Estimated by a model fitted to DFT

CaGa4O7 (100) [C2/c] deposited on WS2 (0001) [P63/mmc] was studied in ML-r2SCAN+rVV10, where its work of separation equals 0.46 J/m².
Within ML-r2SCAN+rVV10, VN (100) [Fm-3m] deposited on SrNbO3 (010) [Pnma] is found to have a work of separation of 2.62 J/m².